Surrogate-model predictions

{"formula": "TaIr₃(110)/Cu₂GeSe₃(010) interface", "xc": "ML-predicted r2SCAN+rVV10", "remark": "this method failed a lab check: work of separation", "work of separation [J/m²]": 3.1}
{"formula": "TlInS₂(0001)/CaMg₂As₂(0001) interface", "xc": "ML-predicted r2SCAN+rVV10", "work of separation [J/m²]": 0.3}
{"formula": "Cu₃Al(001)/Ta₃B₂(110) interface", "xc": "ML-predicted r2SCAN+rVV10", "work of separation [J/m²]": 3.9}
{"formula": "ZrRh₃(100)/Ba₃MgNb₂O₉(01-11) interface", "xc": "ML-predicted r2SCAN+rVV10", "remark": "this method failed a lab check: work of separation", "work of separation [J/m²]": 2.7}
{"formula": "ThRh₃(111)/FeAs₂(001) interface", "xc": "ML-predicted r2SCAN+rVV10", "remark": "this method failed a lab check: work of separation", "work of separation [J/m²]": 3.6}
{"formula": "Zr₃O(10-11)/Cu(110) interface", "xc": "ML-predicted r2SCAN+rVV10", "work of separation [J/m²]": 3.4}
{"formula": "I4/mcm Mo5Ge3(101) on F-43m ZrCoBi(110)", "xc": "ML-predicted r2SCAN+rVV10", "remark": "this method failed a lab check: work of separation", "work of separation [J/m²]": 2.5}
{"formula": "Ba₂NF(01-12)/rhombohedral Al₂O₃(0001) interface", "xc": "ML-predicted r2SCAN+rVV10", "work of separation [J/m²]": 1.7}
{"formula": "GdGaO₃(001)/GaP(110) interface", "xc": "ML-predicted r2SCAN+rVV10", "work of separation [J/m²]": 1.5}
{"formula": "SrHg(111)/AlB₂(0001) interface", "xc": "ML-predicted r2SCAN+rVV10", "work of separation [J/m²]": 2}
{"formula": "TlBiS₂(0001)/Rb₂PtS₂(011) interface", "xc": "ML-predicted r2SCAN+rVV10", "work of separation [J/m²]": 0.3}
{"formula": "Pt₃Ge₂(100)/SrSn₂As₂(0001) interface", "xc": "ML-predicted r2SCAN+rVV10", "work of separation [J/m²]": 1.7}
{"formula": "Y₃Ge₅(010)/Rh(100) interface", "xc": "ML-predicted r2SCAN+rVV10", "work of separation [J/m²]": 4}
{"formula": "Hf(0001) on TiSi2(010) (C54 structure)", "xc": "ML-predicted r2SCAN+rVV10", "remark": "this method has passed no lab check, and failed one on pairs that react", "work of separation [J/m²]": 4}
{"formula": "W₂B(101)/Gd₂BiO₂(103) interface", "xc": "ML-predicted r2SCAN+rVV10", "work of separation [J/m²]": 2.7}
{"formula": "Rb₂SnCl₆(110)/ZrS₃(001) interface", "xc": "ML-predicted r2SCAN+rVV10", "work of separation [J/m²]": 0.2}
{"formula": "Ti₂O₃(0001)/Ti₂InN(0001) interface", "xc": "ML-predicted r2SCAN+rVV10", "work of separation [J/m²]": 3.2}
{"formula": "LiTl(100)/PdSi(011) interface", "xc": "ML-predicted r2SCAN+rVV10", "work of separation [J/m²]": 1.8}
{"formula": "P4/mmm TiAl(001) on P-3m1 Ta2C(0001)", "xc": "ML-predicted r2SCAN+rVV10", "work of separation [J/m²]": 5.4}
{"formula": "Nb₃Al₂C(110)/NbSe₃(001) interface", "xc": "ML-predicted r2SCAN+rVV10", "work of separation [J/m²]": 2.2}
{"formula": "Fm-3m Co2FeAl(110) on P6/mmm ScB2(10-11)", "xc": "ML-predicted r2SCAN+rVV10", "work of separation [J/m²]": 3.6}
{"formula": "Im-3m Mo(100) on Fm-3m YB12(110)", "xc": "ML-predicted r2SCAN+rVV10", "work of separation [J/m²]": 5.1}
{"formula": "Mo₅Si₃(101)/FePd(101) interface", "xc": "ML-predicted r2SCAN+rVV10", "work of separation [J/m²]": 3.9}
{"formula": "SrSn(111)/CuInS₂(110) interface", "xc": "ML-predicted r2SCAN+rVV10", "remark": "this method failed a lab check: work of separation", "work of separation [J/m²]": 1.3}